formula, space group, system, method, remark, result
"glassy HfO2–SiO2–Al2O3 (44.2 mol% HfO2, 39.5 mol% SiO2, 16.3 mol% Al2O3)", -, -, ML-r2SCAN+rVV10, a learned potential made the glass, density ρ 5.3 g/cm³
monoclinic Ta3RbSe8, "C2/c, no. 15", "Rb hopping between interstitial positions, ion charge: 1, path: the easiest", ML-HSE06 on a learned potential's paths, -, Em 0.5 eV